Output of a DFT surrogate:

SrVO₅SCl (Pbca, No. 61), interstitial Cl (Clᵢ), under the most favorable growth conditions for the defect | ML-r²SCAN with HSE06 band edges (remark: further charges may be stable) | ΔHf (EF = E_VBM + Eg/2) 1.99 eV
I4/mmm RbAgO(101) covered by P6₃/mmc Ti₃Al(0001) | ML-r²SCAN+rVV10 with HSE06 band edges (remark: this method failed a lab check) | Schottky barrier to the conduction band 0.57 eV
CaFe2O4-type strontium yttrium oxide, neutral Y vacancy (V_Y), Y-rich | ML-r2SCAN | defect formation energy 13.36 eV
IrZnF₆ (R3̄m, No. 166) | ML-r²SCAN and HSE06 | static dielectric constant ε0 5.54
Fe₂BiGdO₆ (010) (Pm, No. 6) | ML-r2SCAN | VBM depth below vacuum 5.35 eV
Y₂ZnTe₄ (Imma, No. 74), Zn vacancy diffusion, ion charge: 2, path: the easiest | ML-HSE06 on a learned potential's paths | activation barrier for hopping 1.01 eV
In₂Cd₂SrO₆ (P1̄, No. 2) | ML-r²SCAN+rVV10 (remark: without LO-TO splitting) | highest phonon wavenumber at q = 0 (without LO–TO splitting) 558 cm⁻¹
Zr2In4C5 (R-3m), In and Zr on each other's sites, charge: 0 | ML-r2SCAN | total energy change on exchanging the positions of two nearby atoms 2.46 eV
WMo₂O₆ (Pmm2, No. 25) | ML-r2SCAN (remark: without LO-TO splitting) | highest phonon wavenumber at q = 0 (without LO–TO splitting) 797 cm⁻¹
Pt₁₈Pd₄CuMn (P6₃/mmc, No. 194) | ML-r2SCAN | plasma frequency ωp 4.66 eV
film of ZrZn on GaN(0001) | ML-r2SCAN | specific interface energy γi -0.01 J/m2
R-3m LiRhO2(10-14) on Imma Zn2SnO4(100) [spinel (110)] | ML-r²SCAN+rVV10 with HSE06 band edges | valence band offset Ev(LiRhO₂) − Ev(Zn₂SnO₄) 1.21 eV
Fe₄MnMgO₈ (R3m, No. 160) | ML-r²SCAN+U | shear modulus 69 GPa
R3̄ YI₃(0001) covered by P6̄m2 MoP(101̄0) | ML-r²SCAN+rVV10 with HSE06 band edges (remark: this method failed a lab check) | Schottky barrier to the conduction band 1.90 eV
amorphous Al50N46Fe4 at 2.387 g/cm³ | ML-r2SCAN (remark: a learned potential made the glass) | static dielectric constant 8.9
Ni₄Fe₂N (Cmmm, No. 65) | ML-r2SCAN | plasma frequency ωp 3.44 eV
Pt₂Ru₅Ti₄Hf₂ (100) (Pm, No. 6) | ML-RPBE | ΔE_C (RPBE) 1.88 eV
strontium aluminate (SrAl₂O₄) (Pnma, No. 62), absolute temperature 300 K | ML-r2SCAN | κ_lat without phonon-isotope scattering 10.4 W m⁻¹ K⁻¹
Bi₄La₂O₉ (100) (P2₁/c, No. 14) | ML-r2SCAN | VBM depth below vacuum 4.79 eV
Li2AlTaO5 (Ima2), (110) surface | ML-r2SCAN | surface formation energy 1.17 J/m2
ordered Hf₀.₅Ti₀.₅O₂ (I4̄m2, No. 119) | ML-r²SCAN+U | hole effective mass mh* 2.64 m₀
La₂GeSe (Cmcm, No. 63) | ML-HSE06 | predicted band gap Eg 0.00 eV
interface of Al₀.₈₁₂₅Ga₀.₁₈₇₅As₀.₅P₀.₅ with AlAs₁₋ₓSbₓ (x = 0.4375), coherently strained to (001)-oriented InP | ML-HSE06 with spin–orbit coupling (remark: this method failed a lab check) | valence band offset Ev(Al₀.₈₁₂₅Ga₀.₁₈₇₅As₀.₅P₀.₅) − Ev(AlAs₀.₅₆₂₅Sb₀.₄₃₇₅) -0.33 eV
P3̄1m CdAs₂O₆(101̄2) covered by Pm3̄m LaPd₃(110) | ML-r²SCAN+rVV10 with HSE06 band edges (remark: this method failed a lab check) | Schottky barrier to the conduction band 0.28 eV
Ag₁₇Hg₁₈NO (P1̄, No. 2) | ML-r²SCAN+rVV10 | predicted band gap Eg 0.00 eV
TlHgAlF6 (Imma) | ML-r2SCAN | ΔEf -2.74 eV/atom
Te₂Se₃ (001) (Pnma, No. 62), from the bulk band edges | ML-HSE06 | VBM depth below vacuum 5.40 eV
ThFeBi (F-43m) | ML-PBEsol | shear modulus 43.3 GPa
a-(SiO₂)₀.₄₄₆(K₂O)₀.₁₉₆(Na₂O)₀.₁₅₅(GeO₂)₀.₂₀₃ | ML-r²SCAN+rVV10 (remark: a learned potential made the glass) | E 39.4 GPa
Zn₄Au₃Rh (P4/mmm, No. 123) | ML-r2SCAN | incompressibility 149 GPa
In solute in Mo at 850 K | ML-r2SCAN | free energy of solute segregation to grain boundaries -0.90 eV
a-(SnO₂)₀.₆₃₅(HfO₂)₀.₂₀₈(WO₃)₀.₁₁₅(In₂O₃)₀.₀₄₂ | ML-r2SCAN (remark: a learned potential made the glass) | static dielectric constant 15.4